1. La₂O₃(0001) (P3̄m1) on top of BN(100) (F4̄3m): ML-r²SCAN+rVV10 (remark: this method failed a lab check) work of separation 2.70 J/m²
2. In(001) (I4/mmm) on top of YSi₂(001) (I4₁/amd): ML-r²SCAN+rVV10 (remark: this method failed a lab check) work of separation 1.22 J/m²
3. KAuO₂(010) (Pmmm) on top of SrSnO₃(010) (Pnma): ML-r²SCAN+rVV10 (remark: this method failed a lab check) work of separation 1.01 J/m²
4. Bi₂Te₂Se(0001) (R3̄m) on top of Al(111) (Fm3̄m): ML-r²SCAN+rVV10 (remark: this method failed a lab check) work of separation 0.48 J/m²
5. Pt(111) (Fm3̄m) on top of ZnO(101̄0) (P6₃mc): ML-r²SCAN+rVV10 (remark: this method failed a lab check) work of separation 1.83 J/m²
6. R3m BaTiO3(11-20) on I4/mmm Pt2Si(101): ML-r²SCAN+rVV10 (remark: this method failed a lab check) work of separation 1.07 J/m²
7. P21 HfZrO4(001) [ferroelectric hafnia (100)] on I4/m Ba2CaWO6(110): ML-r²SCAN+rVV10 (remark: this method failed a lab check) work of separation 1.74 J/m²
8. Pr(0001) (P6₃/mmc) on top of SrO(100) (Fm3̄m): ML-r²SCAN+rVV10 (remark: this method failed a lab check) work of separation 0.87 J/m²
9. Pnnm NiSb2(110) on Pm-3m LaAlO3(110): ML-r²SCAN+rVV10 (remark: this method failed a lab check) work of separation 0.72 J/m²
10. MoN(101̄0) (P6₃mc) on top of GeTe(112̄0) (R3m): ML-r²SCAN+rVV10 (remark: this method failed a lab check) work of separation 1.58 J/m²
11. SrTiO₃(100) (Pm3̄m) on top of NbPd₃(001) (I4/mmm): ML-r²SCAN+rVV10 (remark: this method failed a lab check) work of separation 3.11 J/m²
12. TaAs₂(201̄) (C2/m) on top of MgI₂(0001) (P3̄m1): ML-r²SCAN+rVV10 (remark: this method failed a lab check) work of separation 0.26 J/m²
13. Mg₃Nb₆O₁₁(0001) (P3̄m1) on top of CaCO₃(0001) (R3̄c): ML-r²SCAN+rVV10 (remark: this method failed a lab check) work of separation 1.63 J/m²
14. TiN(100) (Fm3̄m) on top of LiZnN(110) (F4̄3m): ML-r²SCAN+rVV10 (remark: this method failed a lab check) work of separation 1.59 J/m²
15. TlSbTe₂(011̄2) (R3̄m) on top of BN(0001) (P6₃/mmc): ML-r²SCAN+rVV10 (remark: this method failed a lab check) work of separation 0.28 J/m²
16. Cmce CoGe2(110) on P42/mnm GeO2(100), fit 2: ML-r²SCAN+rVV10 (remark: this method failed a lab check) work of separation 0.99 J/m²
17. BeSe(110) (F4̄3m) on top of BaMg₂Sb₂(101̄1) (P3̄m1): ML-r²SCAN+rVV10 (remark: this method failed a lab check) work of separation 0.29 J/m²
18. P-3m1 HfS2(0001) on R-3c Al2O3(01-12): ML-r²SCAN+rVV10 (remark: this method failed a lab check) work of separation 0.41 J/m²
19. SrMg(111) (Pm3̄m) on top of MoS₂(0001) (P6₃/mmc): ML-r²SCAN+rVV10 (remark: this method failed a lab check) work of separation 0.99 J/m²
20. Pm-3m RuAl(100) on Imma SiB3(010): ML-r²SCAN+rVV10 (remark: this method failed a lab check) work of separation 5.29 J/m²
21. BaF₂(111) (Fm3̄m) on top of BN(110) (F4̄3m): ML-r²SCAN+rVV10 (remark: this method failed a lab check) work of separation 0.94 J/m²
22. ZrMo₂(110) (Fd3̄m) on top of VB(010) (Cmcm): ML-r²SCAN+rVV10 (remark: this method failed a lab check) work of separation 5.33 J/m²
23. I4/mmm CaO2(001) on P-3m1 HfS2(0001): ML-r²SCAN+rVV10 (remark: this method failed a lab check) work of separation 0.32 J/m²
24. Pmmn Cu3Al(100) on Pnnm Bi2O2S(021): ML-r²SCAN+rVV10 (remark: this method failed a lab check) work of separation 1.02 J/m²